Task: estimate the ML-r2SCAN+rVV10 result for orthorhombic KHI2 [Pmmn].
Answer: electron band mass 0.5 mₑ

Task: estimate the ML-r2SCAN+rVV10 result for trigonal K2RbTaSe4 [P-3c1].
Answer: electron band mass 1.7 mₑ